Estimated by a model fitted to DFT

Q: What does surrogate HSE06 give for Hf on B's site next to Li on B's site in BN (F-43m) (remark: shallow levels aren't counted)?
A: The ε(1+/0) − E_v is 0.84 eV.

Q: What does surrogate HSE06 give for As on Hf's site next to B on Hf's site in monoclinic HfO2 (P21/c) (remark: shallow levels aren't counted)?
A: The ε(2-/4-) − E_v is 4.92 eV.

Q: What does ML-predicted HSE06 give for a complex of an yttrium atom occupying a zirconium lattice site and the vanadium interstitial in monoclinic zirconia (#14) (remark: shallow levels aren't counted)?
A: The ε(0/1-) − E_v is 4.25 eV.

Q: What does ML-estimated HSE06 give for a chlorine–iodine defect pair (Cl_O–I_O) in alpha-alumina (remark: shallow levels aren't counted)?
A: The ε(2+/0) − E_v is 6.87 eV.